All results below come from a machine-learned surrogate that estimates what the named method would give; none is a calculation or measurement. Some random noise has been added.

Note on the 1NN complex of an extra Mn atom between lattice sites with the H_C substitutional defect in 3C-SiC (remark: all defects neutral): defect-pair binding energy with ML-estimated HSE06 is 4.3 eV.
For the separation energy per unit area (after relaxation, impurity kept on the side that minimizes the energy) for the RuAl(110)/WC-ended W2C(110) (ζ-Fe2N structure) interface after the addition of 12.5 atoms/nm² of C (remark: this method has passed no lab check, and failed one on pairs that react), the ML-estimated r2SCAN+rVV10 value is 2.8 J/m².
For Zr at an interstitial site and the Cl_i defect on neighbouring sites in SrTiO3 (I4/mcm), we find the ML-estimated HSE06 complex binding energy (sum of the two neutral formation energies minus that of the neutral pair) to be about 3.3 eV.
The ML-estimated HSE06 pair binding strength (energy by which the neutral pair lies below its separate neutral constituents) for cubic BN containing Au on the B sublattice and one Cu atom in place of a host B atom as nearest neighbours is 1.4 eV.
Estimated pair binding energy (energy of the isolated neutral defects minus that of the neutral pair) for the F interstitial next to Te occupying one S site in bulk 2H-WS2 (ML-estimated HSE06): about 0.90 eV.
As for the Te_O substitutional defect in the first coordination shell of an extra Ti atom between lattice sites in bixbyite In2O3, the neutral-state binding energy with ML-estimated HSE06 comes out at 0.11 eV.
For a substitutional P atom located at the Ge(001)/PdCu boundary (remark: an idealized interface), the interface segregation energy (referenced to the dopant inside the semiconductor, negative if the best interface site attracts it) expected from ML-estimated r2SCAN is -1.4 eV.
We report the ML-estimated r2SCAN interfacial segregation energy (energy at the preferred interface site, taking the semiconductor interior as zero) for N at an interstitial site at the interface between amorphous Ta0.9Nb0.1O2.5 and Si(001) (remark: an idealized interface; a learned potential made the glass) as -1.03 eV.
